Estimates for ideal, clean interfaces

Crystal & Method & Remark & Work of separation [J m⁻²] \\
\hline
P6$_{3}$/mmc ZrNi$_{3}$(10$\bar{1}$0)/P$\bar{3}$m1 Ag$_{2}$BaS$_{2}$(10$\bar{1}$1) & ML-r²SCAN+rVV10 & this method failed a lab check: work of separation & 1.73 \\
film of lanthanum(001) on B-terminated ditantalum boride (001) & ML-r²SCAN+rVV10 & this method has passed no lab check, and failed one on pairs that react & 2.79 \\
Cmcm yttrium monosilicide (001)/R$\bar{3}$m Bi$_{3}$Se$_{4}$(0001) & ML-r²SCAN+rVV10 & - & 1.33 \\
Fd$\bar{3}$m ZrW$_{2}$(100)/P6$_{3}$/mmc molybdenum disulfide (0001) & ML-r²SCAN+rVV10 & this method failed a lab check: work of separation & 1.69 \\
Pnma calcium stannate (100)/P4/nmm thulium oxyiodide (001) & ML-r²SCAN+rVV10 & - & 0.28 \\
P6$_{3}$/mmc magnesium(10$\bar{1}$0)/P6/mmm vanadium diboride (10$\bar{1}$1) & ML-r²SCAN+rVV10 & - & 2.17 \\
Pm-3m SrHg(110) on Fm-3m PbTe(100) & ML-r²SCAN+rVV10 & this method failed a lab check: work of separation & 0.99 \\
Be(0001) on BN(110) (zinc blende structure) & ML-r²SCAN+rVV10 & this method failed its lab check & 1.51 \\